Estimates, from a fitted model

# ML-estimated shear modulus [GPa]; ML-estimated bulk modulus B [GPa]; ML-estimated formation enthalpy [eV/at.]
CuSi, 60 120 -0.04
Sm0.97Er0.03F3, 46.2 90 -4.41
molybdenum monocarbide (P-6m2), 252 360 -0.21
Mn0.9Co0.1, 74 110 -0.08
Al0.32In0.48Co6.32W0.88, 86 200 -0.02
F-43m Zn0.98Cd0.02TiNi2Sb2, 51 100 -0.51
As2MgSn, 23.6 54 -0.37
Zr3V2, 22.7 100 -0.05
DyCoB4, 159 200 -0.64
LaB5.99Se0.1, 122 170 -0.56
LiGdAs, 43.1 63 -1.17
Zn4Ag, 31.3 90 -0.07
Na2Si2SnO7, 44.8 80 -2.63
Mn0.1Cd0.9, 18.6 57 0.01
Dy2S2.1O0.9, 45.4 100 -2.91
Ti2.4Mn0.6, 47.4 120 -0.09
Bi16Se9, 18.8 45 -0.19
Co3GeC2, 98 210 0.02
SrFe2B4O10, 61 130 -2.51
KBaF3, 19.4 40 -3.67
Eu6ZrS2O17, 49.0 120 -3.03
Ag6Te6B4S9, 9.9 22 -0.20
Ti0.6638Te0.2213Cr0.112O0.0018, 59 120 -0.48
MnTiNi2Sb2, 53 100 -0.47